Compound, Functional, Remark, Electron barrier [eV]
Pr (0001)/ZnTe (100), ML-r²SCAN+rVV10 with HSE06 band edges, this method failed a lab check; 4f levels left out, 0.97
Au (110)/FeF2 (101), ML-r²SCAN+rVV10 with HSE06 band edges, this method failed a lab check, 2.24
Ti2GaN (0001)/AgCd2GaS4 (100), ML-r²SCAN+rVV10 with HSE06 band edges, this method failed a lab check, 0.22
Tl (10-10)/NaNO3 (0001), ML-r²SCAN+rVV10 with HSE06 band edges, this method failed a lab check, 0.77
Ni3P (100)/BiOCl (001), ML-r²SCAN+rVV10 with HSE06 band edges, this method failed a lab check, -0.29
TaN (10-10) [P-62m]/CaO (100), ML-r²SCAN+rVV10 with HSE06 band edges, this method failed a lab check, 1.38
Mo2N (100)/BaPdS2 (110), ML-r²SCAN+rVV10 with HSE06 band edges, this method failed a lab check, 0.09
ZrTe2 (0001)/AlSb (111)B, ML-r²SCAN+rVV10 with HSE06 band edges, this method failed a lab check, 1.48
Ti3Ge (100)/tetragonal HfO2 (101), ML-r²SCAN+rVV10 with HSE06 band edges, this method failed a lab check, 1.64
FeNi3 (110)/CuInTe2 (001), ML-r²SCAN+rVV10 with HSE06 band edges, this method failed a lab check, 0.61
Cmcm Y3Ge4(001) on F-43m ZnSe(110), ML-r²SCAN+rVV10 with HSE06 band edges, this method failed a lab check, 0.76
Pm-3m SrTl(110) on C2/c Ta2O5(100), ML-r²SCAN+rVV10 with HSE06 band edges, this method failed a lab check, 0.29
Ag2F (10-10)/tetragonal HfO2 (101), ML-r²SCAN+rVV10 with HSE06 band edges, this method failed a lab check, 3.47
Nb4AlC3 (0001)/CuInSe2 (110), ML-r²SCAN+rVV10 with HSE06 band edges, this method failed a lab check, -0.29
Co2MnIr (111) [Fm-3m]/RbYS2 (10-14), ML-r²SCAN+rVV10 with HSE06 band edges, this method failed a lab check, 0.79
PrH2 (111)/RbF (100), ML-r²SCAN+rVV10 with HSE06 band edges, this method failed a lab check; 4f levels left out, 0.71
"TiC (100)/Si3Ge (112) [diamond structure (110)], coincidence cell 4", ML-r²SCAN+rVV10 with HSE06 band edges, this method failed a lab check, 0.18
TbMg (100)/MgCN2 (01-12), ML-r²SCAN+rVV10 with HSE06 band edges, this method failed a lab check; 4f levels left out, 1.17
NiAl (110)/CaMoO4 (101), ML-r²SCAN+rVV10 with HSE06 band edges, this method failed a lab check, 0.68
Ta2N (10-10)/PbTi3O7 (100), ML-r²SCAN+rVV10 with HSE06 band edges, this method failed a lab check, 0.36
Rh (100)/Nd2O2S (0001), ML-r²SCAN+rVV10 with HSE06 band edges, this method failed a lab check; 4f levels left out, 1.80
TiN (100)/BeAl2O4 (100), ML-r²SCAN+rVV10 with HSE06 band edges, this method failed a lab check, 4.25
"PrPt2 (111)/SnF4 (001), coincidence cell 2", ML-r²SCAN+rVV10 with HSE06 band edges, this method failed a lab check; 4f levels left out, -0.04
Cu (110)/orthorhombic BaTiO3 (010), ML-r²SCAN+rVV10 with HSE06 band edges, this method failed a lab check, 0.16